Values estimated by a neural network for known or invented materials (not simulated directly):

Within ML-r2SCAN, Dy3Ru4Al12 (P6_3/mmc, No. 194) (remark: 4f levels left out) is found to have a bandgap calculated with spin–orbit coupling (SOC) of 0.00 eV.